## Rb₂ZnOs(CN)₆ (space group Fm3̄m, #225)
ML-HSE06 results
ε∞: 2.83

## YAsO₃ (space group R3c, #161), (112̄0) facet
ML-r2SCAN results
surface energy γ: 0.76 J/m²

## amorphous Ni44Nb36Hf20 oxide
ML-r²SCAN+rVV10 results
remark: a learned potential made the glass
E_form: -2.71 eV per atom

## PtSnS₄ (space group C2/m, #12)
ML-r²SCAN+rVV10 results
mh: 0.94 m₀

## Ni₅Zn₂Ga (space group I4/mmm, #139), Zn_Ga + Ga_Zn antisite pair, charge: 0
ML-r2SCAN results
total energy change on exchanging the positions of two nearby atoms: 0.08 eV

## Co₃Ga₇ (space group Im3̄m, #229), (211) facet
ML-r2SCAN results
work function: 4.31 eV

## Bi₄Ir₃O₁₂ (space group Aea2, #41)
ML-HSE06 results
heat of formation: -0.95 eV per atom

## Cd₂ScSbO₆ (space group P2₁/c, #14), neutral V_O, O-rich chemical potentials
ML-r2SCAN results
formation energy: 4.07 eV

## Cd₂GeSiAs₄ (space group I4̄, #82), Rb_Cd, at the defect's most favorable μ limit
ML-r²SCAN+rVV10 with HSE06 band edges results
remark: further charges may be stable
E_form (EF at midgap): 2.66 eV

## film of Ir(111) on Ca₄Sb₂O(001), fit 2
ML-r²SCAN+rVV10 results
remark: this method failed a lab check
work per unit area to separate the interface into two free surfaces: 1.87 J/m²

## Pr₆CoBr₁₀ (space group P1̄, #2), (010) facet
ML-r²SCAN+rVV10 results
remark: 4f levels left out
ionization energy: 4.03 eV

## film of ZnCr₂O₄(100) on cubic C(100)
ML-r²SCAN+rVV10 results
remark: this method failed a lab check
work per unit area to separate the interface into two free surfaces: 3.74 J/m²

## Ba₂In₂O₅ (space group Ima2, #46), (010) facet
ML-r²SCAN+rVV10 results
ionization energy: 5.56 eV

## Zr₅Si₃/β-Ga₂O₃(001)
ML-r²SCAN with HSE06 band edges results
remark: this method failed a lab check
electron injection barrier: -0.04 eV

## ZnGeAsP (space group I212121), (102) surface
an ML model of the study of adsorption in HSE06 (starting from r²SCAN's structures) results
E_ads of CH₃ (HSE06): 0.24 eV

## amorphous As26Ga18S42Te14
ML-r²SCAN with HSE06's shift results
remark: a learned potential made the glass; this method failed a lab check
predicted Tauc band gap: 1.21 eV

## Ca₂Rh₃IrZn₄ (space group P4̄m2, #115)
ML-r2SCAN results
plasma energy ħω_p: 3.46 eV

## Li₄CrW₂SbO₁₂ (space group P1, #1)
ML-r²SCAN+U results
predicted bandgap energy: 1.99 eV

## Zn₂SeTe (space group P4̄m2, #115), Ag_Zn
ML-r²SCAN with HSE06 band edges results
remark: further charges may be stable
transition level ε(0/+1) measured from the VBM: 0.01 eV

## amorphous Co-B-Si (35 at.% B and 6 at.% Si, balance Co)
ML-r2SCAN results
remark: a learned potential made the glass
mass density ρm: 7.57 g/cm³

## amorphous Zr40Ge33Al27 oxide
ML-r²SCAN+rVV10 results
remark: a learned potential made the glass
E_form: -2.88 eV per atom

## GdLuGaAlO₆ (space group P1̄, #2)
ML-HSE06 results
predicted bandgap energy: 6.62 eV

## amorphous Sn82B9Ca9 oxide
ML-r²SCAN with HSE06's shift results
remark: a learned potential made the glass; this method failed a lab check
predicted Tauc band gap: 2.53 eV

## Y₉Ga₅S₂₁ (space group P6₃, #173), (112̄0) facet
ML-r²SCAN+rVV10 results
ionization energy: 5.38 eV